53.2SiO₂-15.6B₂O₃-31.2CaO glass (mol%) | ML-r2SCAN+rVV10 (remark: a learned potential made the glass) | formation energy E_f: -2.98 eV/atom
Ge₄₆Te₂₄Se₃₀ glass | ML-r2SCAN+rVV10 (remark: a learned potential made the glass) | formation energy E_f: -0.04 eV/atom
54.3TeO₂-37SiO₂-8.7Lu₂O₃ glass (mol%) | ML-r2SCAN+rVV10 (remark: a learned potential made the glass) | formation energy E_f: -2.12 eV/atom
Si₁₇Ge₄Te₇₉ glass | ML-r2SCAN+rVV10 (remark: a learned potential made the glass) | formation energy E_f: 0.06 eV/atom
23.7Al₂O₃-20.1La₂O₃-28.8ZrO₂-27.3HfO₂ glass (mol%) | ML-r2SCAN+rVV10 (remark: a learned potential made the glass) | formation energy E_f: -3.59 eV/atom
Ti₅₃Ca₄₇ glass | ML-r2SCAN meta-GGA (remark: a learned potential made the glass) | formation energy E_f: 0.25 eV/atom
amorphous Ge35S53Te12 | ML-r2SCAN+rVV10 (remark: a learned potential made the glass) | formation energy E_f: -0.21 eV/atom
Al₀.₇₆Si₀.₁₃B₀.₁₁O₀.₆₂₆N₀.₆₂₆ glass | ML-r2SCAN+rVV10 (remark: a learned potential made the glass) | formation energy E_f: -2.13 eV/atom